# Values estimated by a neural network for real and hypothetical materials (not calculations)

At the ML-r2SCAN+rVV10 level, Ccce AuSn4(010) on Fm-3m Rh(100), fit 2 (remark: this method failed a lab check) shows a work of separation W$_{sep}$ of 3.41 J m-2.
According to ML-r2SCAN+rVV10, fcc Al(111) on top of fcc Pd(100) (remark: this method failed a lab check) has a work of separation W$_{sep}$ of 5.17 J m-2.
According to ML-r2SCAN+rVV10, hexagonal C(0001) on top of rhombohedral Zr$_3$O(11$\bar{2}$3), lattice match 2 (remark: this method failed a lab check) has a work of separation W$_{sep}$ of 1.47 J m-2.
According to ML-r2SCAN+rVV10, Pm-3m Mg3NF3(100) on F-43m GaSb(110) (remark: this method failed a lab check) has a work of separation W$_{sep}$ of 0.39 J m-2.
At the ML-r2SCAN+rVV10 level, fcc Al(100) on top of tetragonal Pd$_4$Se(100) (remark: this method failed a lab check) shows a work of separation W$_{sep}$ of 4.73 J m-2.
According to ML-r2SCAN+rVV10, monoclinic Nb$_2$Se$_3$(10$\bar{1}$) on top of marcasite-type NiSb$_2$(010) (remark: this method failed a lab check) has a work of separation W$_{sep}$ of 0.45 J m-2.
According to ML-r2SCAN+rVV10, cubic Li$_2$Te(111) on top of cubic ZnS(111)B, lattice match 3 (remark: this method failed a lab check) has a work of separation W$_{sep}$ of 0.78 J m-2.
According to ML-r2SCAN+rVV10, body-centered tetragonal In(110) on top of orthorhombic Pt$_2$Ge$_3$(100) (remark: this method failed a lab check) has a work of separation W$_{sep}$ of 1.96 J m-2.
At the ML-r2SCAN+rVV10 level, cubic GeTe(111) on top of L12 ScRh$_3$(111) (remark: this method failed a lab check) shows a work of separation W$_{sep}$ of 2.45 J m-2.
At the ML-r2SCAN+rVV10 level, tetragonal Cu$_2$ZnGeSe$_4$(101) on top of rhombohedral InSe(0001) (remark: this method failed a lab check) shows a work of separation W$_{sep}$ of 0.22 J m-2.
At the ML-r2SCAN+rVV10 level, tetragonal W$_2$B(211) on top of cubic TaN(100) (remark: this method failed a lab check) shows a work of separation W$_{sep}$ of 3.75 J m-2.
At the ML-r2SCAN+rVV10 level, R32 Ni3Se2(10-11) on Fm-3m GeTe(110) (remark: this method failed a lab check) shows a work of separation W$_{sep}$ of 0.69 J m-2.
According to ML-r2SCAN+rVV10, R-3c NdAlO3(0001) on R-3m Ba2PCl(0001), fit 2 (remark: this method failed a lab check) has a work of separation W$_{sep}$ of 0.63 J m-2.
According to ML-r2SCAN+rVV10, orthorhombic ZrSi(001) on top of hexagonal Hf$_3$Al$_3$C$_5$(0001) (remark: this method failed a lab check) has a work of separation W$_{sep}$ of 2.62 J m-2.
At the ML-r2SCAN+rVV10 level, Pm-3m RuAl(110) on P4/nmm LaSF(001) (remark: this method failed a lab check) shows a work of separation W$_{sep}$ of 1.75 J m-2.
According to ML-r2SCAN+rVV10, tetragonal Mo$_5$Si$_3$(110) on top of cubic CoSi$_2$(111) (remark: this method failed a lab check) has a work of separation W$_{sep}$ of 3.76 J m-2.
At the ML-r2SCAN+rVV10 level, L12 HfIr$_3$(111) on top of cubic TiC(100) (remark: this method failed a lab check) shows a work of separation W$_{sep}$ of 3.84 J m-2.
At the ML-r2SCAN+rVV10 level, Fm-3m Ag(111) on P21/c Ag2SiS3(10-1) (remark: this method failed a lab check) shows a work of separation W$_{sep}$ of 0.91 J m-2.
At the ML-r2SCAN+rVV10 level, cubic CdTe(110) on top of orthorhombic Mo$_2$C(111) (remark: this method failed a lab check) shows a work of separation W$_{sep}$ of 1.97 J m-2.
At the ML-r2SCAN+rVV10 level, rhombohedral PrAlO$_3$(01$\bar{1}$2) on top of hexagonal InN(10$\bar{1}$0) (remark: this method failed a lab check) shows a work of separation W$_{sep}$ of 1.78 J m-2.
According to ML-r2SCAN+rVV10, hcp Os(0001) on top of hexagonal GaN(0001)A (remark: this method failed a lab check) has a work of separation W$_{sep}$ of 3.66 J m-2.
At the ML-r2SCAN+rVV10 level, tetragonal ZnP$_2$(001) on top of hexagonal Ta$_2$GaC(0001) (remark: this method failed a lab check) shows a work of separation W$_{sep}$ of 2.82 J m-2.
At the ML-r2SCAN+rVV10 level, cubic HfRu(110) on top of rhombohedral LaCuO$_2$(01$\bar{1}$2), lattice match 2 (remark: this method failed a lab check) shows a work of separation W$_{sep}$ of 2.11 J m-2.
According to ML-r2SCAN+rVV10, rhombohedral NaHF$_2$(01$\bar{1}$2) on top of tetragonal RbAlF$_4$(001) (remark: this method failed a lab check) has a work of separation W$_{sep}$ of 0.21 J m-2.
According to ML-r2SCAN+rVV10, hexagonal Ti$_5$Si$_3$(10$\bar{1}$0) on top of tetragonal CuGaS$_2$(101) (remark: this method failed a lab check) has a work of separation W$_{sep}$ of 2.79 J m-2.
According to ML-r2SCAN+rVV10, C15 YRh$_2$(110) on top of orthorhombic CaZrO$_3$(001) (remark: this method failed a lab check) has a work of separation W$_{sep}$ of 2.11 J m-2.
According to ML-r2SCAN+rVV10, tetragonal InGaAs$_2$(100) [zincblende (110)] on top of cubic AuZn(100), lattice match 4 (remark: this method failed a lab check) has a work of separation W$_{sep}$ of 1.46 J m-2.
According to ML-r2SCAN+rVV10, Fm-3m CaF2(111) on R-3m GaGeTe(0001) (remark: this method failed a lab check) has a work of separation W$_{sep}$ of 0.23 J m-2.
At the ML-r2SCAN+rVV10 level, hexagonal Pd$_2$Si(0001) on top of tetragonal SnF$_4$(001) (remark: this method failed a lab check) shows a work of separation W$_{sep}$ of 0.63 J m-2.
According to ML-r2SCAN+rVV10, antifluorite Mg$_2$Si(111) on top of fcc Cu(100) (remark: this method failed a lab check) has a work of separation W$_{sep}$ of 1.86 J m-2.
According to ML-r2SCAN+rVV10, cubic GaP(110) on top of tetragonal CuInSe$_2$(101) (remark: this method failed a lab check) has a work of separation W$_{sep}$ of 0.76 J m-2.
According to ML-r2SCAN+rVV10, tetragonal AgInS$_2$(110) on top of cubic SrTiO$_3$(100) (remark: this method failed a lab check) has a work of separation W$_{sep}$ of 0.85 J m-2.